crystal; symmetry; functional; lowest plasma frequency ωp [eV]
Ti₃CO; Cmcm; ML-r²SCAN; 2.3
Ir3Pb2S2; C2/m; ML-r²SCAN; 1.7
TaNiPdCu; I-4m2; ML-r²SCAN; 2.1
K3Ga4Cu21P8; I41/amd; ML-r²SCAN; 1.2
BaTb₂Ni₂O₇; C2/m; ML-r2SCAN+U; 1.0
MnFeGe; P-3m1; ML-r²SCAN; 3.0
La2Pd8Sb; Amm2; ML-r²SCAN; 2.2
Ta2MoCr; P4/mmm; ML-r²SCAN; 4.7
La₃Sr₃Cu₂Mn; P-62m; ML-r²SCAN; 1.5
Fe9Co2; C2/m; ML-r²SCAN; 5.9
Cu₄In; R-3m; ML-r²SCAN; 7.9
La3PtIn3; C2/m; ML-r²SCAN; 1.5
Ga4Se2In; R-3m; ML-r²SCAN; 3.1
La2B6P3; I41/amd; ML-r²SCAN; 1.8
Ni₆Rh₅Sn; Cmmm; ML-r²SCAN; 4.0
HfMgAl4Rh2; R3m; ML-r²SCAN; 3.4